Task: estimate the ML-DFT-r2SCAN result for Ag3Ga5Sr9C7 (#6).
Answer: estimated band gap 0.00 eV

Task: estimate the ML-r2SCAN+rVV10 result for La2Se2S (#166) (at 300 K).
Answer: lattice thermal conductivity κ_pure of isotopically pure material 2.99 W/m-K

Q: What does ML-r2SCAN+rVV10 with HSE06 band edges give for an aluminum interstitial in Al3Na3BAs5 (#9) (remark: further charges may be stable)?
A: The E(0/+1) - E_VBM is 1.40 eV.

Task: estimate the ML-DFT-r2SCAN result for a (10-14) slab of PtCo3Sc2 (#166).
Answer: surface energy σ 2.08 J/m²

Task: estimate the ML-r2SCAN+rVV10 with HSE06 band edges result for a film of P4/mmm MnPt(110) on F-43m VFeSb(100) (remark: this method failed a lab check).
Answer: n-type barrier height 0.64 eV

Task: estimate the ML-r2SCAN+rVV10 result for a (3 1 1) slab of SrTe (#225) (from the bulk band edges).
Answer: ionization energy 4.64 eV

Task: estimate the ML-DFT-r2SCAN result for Sr2TiAl4Sn3 (P-4m2).
Answer: formation energy from the elements -0.29 eV per atom

Task: estimate the ML-DFT-r2SCAN result for SrSnBi (C2/m).
Answer: formation energy from the elements -0.62 eV per atom

Task: estimate the ML-r2SCAN+rVV10 result for a-P–Al–Si–O–N (18.9 at.% P, 10 at.% Al, 8.2 at.% Si, 31.5 at.% O and 31.5 at.% N) (remark: a learned potential made the glass).
Answer: ΔE_form -1.79 eV per atom

Task: estimate the ML-r2SCAN+rVV10 result for a (1 0 1) slab of SrPF5 (#57).
Answer: surface energy σ 0.31 J/m²

Task: estimate the ML-DFT-r2SCAN result for the (010) surface of SrIrO3 (C2221).
Answer: E_vac − EF 3.09 eV

Q: What does ML-DFT-r2SCAN give for the a-SiO2/a-HfO2 heterostructure with a ternary oxide interlayer of 75 cation% Cs and 25 cation% Y (remark: a learned potential made the glass; this method failed a lab check; the HfO2 is largely crystalline)?
A: The threshold voltage shift is -1.790 V.

Task: estimate the ML-DFT-HSE06 result for Ag2CS2Se (#36).
Answer: high-frequency dielectric constant 5.61

Task: estimate the ML-DFT-r2SCAN result for GaCaSb2 (#139).
Answer: plasma energy 5.04 eV

Q: What does ML-RPBE give for a (1 1 3) slab of Zr7Fe (#123)?
A: The RPBE ΔE_ads(*N) is -2.89 eV.

Task: estimate the ML-r2SCAN+U result for VCr2ZnO6 (#1) (at 300 K).
Answer: lattice thermal conductivity κ_pure of isotopically pure material 10.3 W/m-K